Properties predicted by machine learning for possibly hypothetical materials.

compound, symmetry, system, theory, remark, result
MnNbMoO6, P4_2nm, -, ML-r2SCAN+U and HSE06, -, static εr 66
In2Ti6N7 (10-10), P6_3/mmc, -, ML-RPBE, -, sulfur adsorption energy calculated with the RPBE functional -1.77 eV
Pa3PdPtF15, P4/m, -, ML-HSE, -, predicted energy gap 1.54 eV
C6H6CdN8O4, C2/c, F dopant on an O site, ML-r2SCAN with HSE06 band edges, further charges may be stable, donor level (+1/0) above Ev 2.53 eV
a-SiO2 covered by Mo3Zn, -, -, ML-r²SCAN, a learned potential made the glass, work of separation with slabs frozen at the interface geometry 0.82 J/m2
Y3In on amorphous SiO2, -, -, ML-r²SCAN, a learned potential made the glass; this method failed a lab check, effective workfunction Φ_eff 3.31 eV
Ge2ON2 (100), Imm2, -, ML-r²SCAN, -, ionization potential 7.21 eV
RbMoSbO6, Imma, -, ML-r²SCAN, -, ε∞ (r2SCAN) 4.48